Machine-learning estimates, not calculations

| Crystal | Functional | Remark | Work of separation W_sep [J/m^2] |
|---|---|---|---|
| β-silicon nitride-type Si3N4(10−10) with an Y(0001) overlayer | estimated r²SCAN+rVV10 | this method failed its lab check | 3 |
| Fm-3m YSb(100) on F-43m InP(100) | estimated r²SCAN+rVV10 | this method failed a lab check: work of separation | 1.2 |
| film of PdTe(0001) (P6_3/mmc) on Ni3Se2(10-11) (R32) | estimated r²SCAN+rVV10 | - | 1.3 |
| P42/mnm Ti2N(110) on P4/nmm InBi(001) | estimated r²SCAN+rVV10 | - | 2.6 |
| P-62m CaAgAs(10-10) on R-3m LaCuO2(01-12) | estimated r²SCAN+rVV10 | - | 1.1 |
| film of TiN(100) (Fm-3m) on PtGe(001) (Pnma) | estimated r²SCAN+rVV10 | - | 1.4 |
| film of LaRh2(100) (Fd-3m) on LiF(100) (Fm-3m) | estimated r²SCAN+rVV10 | this method failed a lab check: work of separation | 0.5 |
| film of Au(110) (Fm-3m) on BaGeF6(01-12) (R-3m) | estimated r²SCAN+rVV10 | this method failed a lab check: work of separation | 0.5 |
| film of ZrRh3(110) (Pm-3m) on ScPt3(111) (Pm-3m) | estimated r²SCAN+rVV10 | - | 3.8 |
| P63/mmc BN(0001) on Pnnm RuSb2(010) | estimated r²SCAN+rVV10 | - | 0.3 |
| film of Ti(10-11) (P6_3/mmc) on AlN(10-10) (P6_3mc) | estimated r²SCAN+rVV10 | this method failed a lab check: work of separation | 3.5 |
| P63/mmc MnSb(10-10) on Pa-3 PdAs2(100) | estimated r²SCAN+rVV10 | - | 1.5 |